amorphous Si79Te21 oxynitride with 74% N; ML-r2SCAN+rVV10 (remark: a learned potential made the glass); E 161 GPa
MnPd₄Al intermetallic in Cmmm, (111) facet; ML-DFT-PBEsol; γ_surf 1.9 J/m^2
neodymium platinum germanide NdPt₄Ge₁₂ in Im-3; ML-DFT-r2SCAN (remark: 4f levels left out); estimated band gap 0.0 eV
CaAs2 in P21/c, (100) surface, from the bulk band edges; ML-DFT-HSE06; IP 3.3 eV
KHg₂ intermetallic in Imma, (103) facet; ML-DFT-r2SCAN; work function φ 2.7 eV
iridium containing dissolved selenium at 400 kelvin; ML-DFT-r2SCAN; GB segregation free energy -1.5 eV
O₁₉Ta₆Te₂ in P6₃/m, Ti-on-Ta substitution; ML-DD-RSH-CAM (remark: further charges may be stable); transition level ε(0/-1) measured from the VBM 1.4 eV
Rb3LiU2C6 in Amm2; ML-r2SCAN+rVV10; estimated band gap 0.0 eV
PdGe in contact with BeTe(110); ML-DFT-r2SCAN; γ_int 1.0 J/m^2
AgTaO₃/PbTiO₃ heterostructure grown on KTa₀.₂₅Sb₀.₇₅O₃(001); an ML model of a dielectric-dependent hybrid+SOC (remark: this method failed a lab check); valence band offset (AgTaO₃ relative to PbTiO₃) -0.6 eV
amorphous Si55Sr36Y9 oxynitride with 20% N; ML-DFT-r2SCAN (remark: a learned potential made the glass); formation energy per atom (ΔE_f) -2.8 eV per atom
amorphous Ga11Ge10Te60S19; ML-r2SCAN+rVV10 (remark: a learned potential made the glass); formation energy per atom (E_form) -0.1 eV per atom
a-Ge₂₆Si₁₂Te₂₃Se₃₉; an ML model of a learned potential; ρ 4.3 g/cc
zirconium iron technetium boride Zr₅Fe₄Tc₂B₆ in P-1; ML-DFT-r2SCAN; formation energy -0.6 eV per atom
magnesium gallium oxide Mg₂Ga₂O₅ in Pbam, (100) facet; an ML model of the study of adsorption in HSE06+D4 (starting from r2SCAN's structures); energy of adsorption of fluorine from D4-corrected HSE06 1.1 eV
Fd-3m ZnGa₂O₄(110) on top of I4₁/amd NbBO₄(100); ML-r2SCAN+rVV10 (remark: this method failed a lab check); work of separation per unit area 1.8 J/m^2